Task: estimate the ML-r²SCAN result for a neutral missing N atom (v_N) in Y3HfN in Pm-3m (nitrogen chemical potential at its upper limit).
Answer: ΔEf 4.34 eV

Q: What does ML-LDA give for Sr2Mn4Te3Pd6 in P4/nmm?
A: The ΔEf is -0.43 eV atom⁻¹.

Task: estimate the ML-r²SCAN result for HfNiGa2 in I4mm.
Answer: ΔEf -0.55 eV atom⁻¹

Task: estimate the ML-r2SCAN+D3 result for amorphous Sb9Ga16S39Te36 (remark: a learned potential made the glass).
Answer: energy of formation -0.24 eV atom⁻¹

Task: estimate the ML-r2SCAN with hybrid band edges result for La0.5Dy0.5O0.91N0.39/GaN (remark: a learned potential made the glass; this method failed a lab check; 4f levels left out).
Answer: conduction band offset (La0.5Dy0.5O0.91N0.39 relative to GaN) 0.72 eV

Task: estimate the ML-r²SCAN result for CsF4 in P2_1/c (temp. 300 K).
Answer: isotopically pure κph 0.80 W m⁻¹ K⁻¹

Task: estimate the ML-r2SCAN with HSE06's shift result for a-Se30Te26Sb23Sr21 (remark: a learned potential made the glass; this method failed a lab check).
Answer: predicted Tauc gap energy ET 1.33 eV

Q: What does ML-r²SCAN give for an amorphous SiO2–HfO2 dielectric stack incorporating a layer of Mg–Y–O with cation fractions of 75% Mg and 25% Y (remark: a learned potential made the glass; this method failed a lab check; the HfO2 is largely crystalline)?
A: The ΔVth is -0.366 V.